Surrogate-model predictions

| Compound | Space group | System | Method | Remark | Result |
|---|---|---|---|---|---|
| SiC | - | Nb on the C site paired with a C vacancy, q = -2, 3C | estimated HSE06 | - | kinetic barrier to long-range diffusion 4.78 eV |
| Si (silicon) | - | defect pair of vanadium at an interstitial site and Li at an interstitial site | surrogate HSE06 | shallow levels aren't counted | ε(+/2+) − E_v 0.53 eV |
| ferroelectric orthorhombic HfO2 | - | Cu atom at an interstitial site beside Y in place of one Hf atom | ML-estimated HSE06 | - | binding energy (positive if they attract) (between neutral defects) 4.89 eV |
| wurtzite AlN | P63mc | Na_Al-V_Al pair | ML-estimated HSE06 | shallow levels aren't counted | transition level above valence band (-2/-3) 2.96 eV |
| ZrSiO4 | I41/amd | B_Si-Lu_Zr pair | ML-estimated HSE06 | shallow levels aren't counted | transition level above valence band (+1/0) 0.19 eV |
| β-Ga2O3 | - | F_O-Nb_Ga complex | surrogate HSE06 | shallow levels aren't counted | (+2/+1) level measured from the valence band maximum 3.03 eV |
| bixbyite Y2O3 | - | Ar_int in the 0 charge state | estimated HSE06 | - | rate-limiting migration barrier 1.23 eV |
| zinc-blende GaSb | F-43m | complex of a fluorine interstitial and a Sb_i interstitial | ML-HSE06 | shallow levels aren't counted | (0/-1) level measured from the valence band maximum 0.67 eV |
| wurtzite GaN | - | mobile interstitial Lu, q = +3 | surrogate r2SCAN | - | migration barrier 1.53 eV |
| monoclinic ZrO2 | - | Ge_Zr-Te_O pair | ML-estimated HSE06 | shallow levels aren't counted | position of the +2/0 level above the VBM 1.94 eV |
| Si3N4 | - | interstitial Zn atom [+2], β-phase | ML-predicted HSE06 | - | hopping barrier for long-range diffusion 0.05 eV |
| rutile GeO2 | - | Se on the O site paired with a O vacancy, q = 0 | ML-r2SCAN | - | migration barrier 3.63 eV |
| alpha-Al2O3 | - | Fe on Al's site next to La on Al's site | estimated HSE06 | shallow levels aren't counted | location of ε(+1/0) above the valence band edge 1.38 eV |
| germanium | - | nearest-neighbour configuration of the O_i defect and Zn substituting for Ge | surrogate HSE06 | - | binding energy of the complex formed via Zn_Ge(-2) + O_i(0) + h⁺ → Zn_Ge–O_i(-1) 0.13 eV |
| TaC | Fm-3m | Pd on Ta moving with a neighbouring V_Ta, rock-salt | ML-r2SCAN | - | rate-limiting migration barrier 4.14 eV |
| BN | F-43m | one Cl atom in place of a host N atom as a nearest neighbour of the Li_B substitutional defect | estimated HSE06 | shallow levels aren't counted | ε(+1/0) referenced to the valence band edge 1.12 eV |
| HfZrO4 | Pc | extra, interstitial O atom beside Sb substituting for Zr, an ordered alloy | estimated HSE06 | shallow levels aren't counted | (-1/-3) level measured from the valence band maximum 4.02 eV |
| zinc-blende InP | F-43m | V_In vacancy beside Li replacing an In atom | ML-estimated HSE06 | - | energy lowering upon pairing, Li_In(-1) + v_In(0) → Li_In–v_In(-1) 0.9 eV |
| bulk 2H-MoS2 | - | Sc_Mo-Li_i complex | ML-estimated HSE06 | - | binding energy (positive if they attract) (between neutral defects) 1.95 eV |
| hexagonal La2O3 | P-3m1 | Ge on La's site next to N on O's site | surrogate HSE06 | - | binding energy (positive if they attract) (Ge_La(+1) + N_O(+2) → Ge_La–N_O(+3)) 1.02 eV |
| C | - | Br_int^+3, diamond-cubic | surrogate r2SCAN | - | kinetic barrier to long-range diffusion 3.45 eV |
| InGaZnO4 | P2/m | one Zn atom in place of a host Ga atom as a nearest neighbour of Na on the Ga sublattice, an ordered alloy | ML-HSE06 | - | binding energy when E_F lies at mid-gap -0.63 eV |
| ZnS | F-43m | Mo in interstitial configuration, q = +2, zinc-blende | ML-predicted r2SCAN | - | migration barrier 1.09 eV |
| Cu2O | Pn-3m | Ge interstitial with charge +2, cuprite | ML-r2SCAN | - | migration barrier 0.51 eV |
| zinc-blende SiGe | - | one Pt atom in place of a host Si atom as a nearest neighbour of Sb substituting for Ge, an ordered alloy | surrogate HSE06 | shallow levels aren't counted | +1/0 level, VBM-referenced 0.28 eV |
| zinc-blende GaAs | - | nearest-neighbour pair of substitutional F on the As site and the Al_Ga substitutional defect | ML-HSE06 | shallow levels aren't counted | transition level above valence band (0/-2) 1.28 eV |
| zinc-blende ZnSe | - | Ga_Zn substitutional defect and the S_Se substitutional defect side by side | ML-predicted HSE06 | - | binding energy of the complex formed via Ga_Zn(+1) + S_Se(0) → Ga_Zn–S_Se(+1) 0.14 eV |
| c-In2O3 | - | Ga atom occupying an O site beside F substituting for O | ML-predicted HSE06 | shallow levels aren't counted | location of ε(+4/+2) above the valence band edge 1.62 eV |
| Si2N2O | Cmc21 | extra, interstitial Cr atom beside F at a N site | ML-HSE06 | - | binding energy (positive if they attract) (F_N(0) + Cr_i(+1) → F_N–Cr_i(+1)) 0.97 eV |
| Nb | Im-3m | nitrogen migration by the interstitial mechanism, bcc | estimated r2SCAN | - | energy barrier for diffusion (excluding formation) 1.13 eV |
| zinc-blende GaP | - | nearest-neighbor pair of substitutional magnesium on the gallium sublattice and substitutional iron on the gallium sublattice | surrogate HSE06 | - | binding energy (positive if they attract) (Fermi level at the valence band's top) 0.29 eV |
| wurtzite ZnO | - | carbon replacing a zinc atom next to chlorine replacing an oxygen atom | estimated HSE06 | shallow levels aren't counted | CBM-referenced depth of ε(+3/+1) 1.05 eV |